1. orthorhombic intermetallic Ca2Au3 [Cmcm], (010) surface: ML-DFT-r2SCAN surface energy 0.67 J/m2
2. tetragonal intermetallic Cr5Sn4 [I4/m], (110) surface: ML-DFT-r2SCAN surface energy 0.76 J/m2
3. tetragonal Au3AlSe4 (gold aluminum selenide) [I-42m], (110) surface: ML-DFT-r2SCAN surface energy 0.20 J/m2
4. orthorhombic platinum(IV) sulfide [Pnnm], (100) surface: ML-DFT-r2SCAN surface energy 0.54 J/m2
5. SnSc32As7P24 [Cm], (111) surface: ML-r2SCAN+rVV10 surface energy 1.19 J/m2
6. monoclinic intermetallic Zr2AuGa2 [C2/m], (112) surface: ML-DFT-r2SCAN surface energy 1.59 J/m2
7. rhombohedral Cu2SbSe2 [R-3m], (0001) surface: ML-DFT-r2SCAN surface energy 0.12 J/m2
8. cubic intermetallic HfTaIr6 [Fm-3m], (311) surface: ML-DFT-r2SCAN surface energy 3.18 J/m2
9. monoclinic ScAs3Te6 [P21/m], (103) surface: ML-r2SCAN+rVV10 surface energy 0.29 J/m2
10. tetragonal intermetallic CrMnCuAu [I-4m2], (001) surface: ML-DFT (LDA) surface energy 2.07 J/m2
11. monoclinic SrPdGe2O6 [C2/c], (11-1) surface: ML-DFT-r2SCAN surface energy 0.86 J/m2
12. Hg2CdSe3 [Imm2], (010) surface: ML-r2SCAN+rVV10 surface energy 0.32 J/m2
13. rhombohedral MgSnTe2 (magnesium tin telluride) [R-3m], (10-11) surface: ML-DFT-r2SCAN surface energy 0.27 J/m2
14. monoclinic Ag2TeBr6 [P21/c], (10-1) surface: ML-r2SCAN+rVV10 surface energy 0.21 J/m2
15. tetragonal Li2ZnGeTe4 [I-42m], (110) surface: ML-DFT-r2SCAN surface energy 0.33 J/m2
16. orthorhombic potassium fluoroberyllate [Cmcm], (130) surface: ML-DFT-r2SCAN surface energy 0.30 J/m2
17. tetragonal intermetallic Ba3Yb2In12Pt14 [P4/mmm], (111) surface: ML-DFT-r2SCAN surface energy 0.94 J/m2
18. tetragonal intermetallic Ca10Mg10Zn9Pt6 [P-4], (101) surface: ML-DFT-r2SCAN surface energy 0.82 J/m2
19. orthorhombic PrNiGe (praseodymium nickel germanide) [Pnma], (011) surface: ML-DFT-PBEsol surface energy 1.05 J/m2
20. tetragonal Li4ZrCo4Ge4 (lithium zirconium cobalt germanide) [P4/m], (100) surface: ML-DFT-r2SCAN surface energy 1.05 J/m2
21. orthorhombic Sr3Hf2O7 (strontium hafnium oxide) [Cmcm], (001) surface: ML-DFT-r2SCAN surface energy 1.19 J/m2
22. tetragonal HgSr4Te5 (mercury strontium telluride) [I-4], (130) surface: ML-DFT-r2SCAN surface energy 0.33 J/m2
23. monoclinic Sc2PtSi2 (scandium platinum silicide) [C2/m], (001) surface: ML-DFT-r2SCAN surface energy 1.48 J/m2
24. YPd2Al3 [Pmmm], (011) surface: ML-DFT-r2SCAN surface energy 1.54 J/m2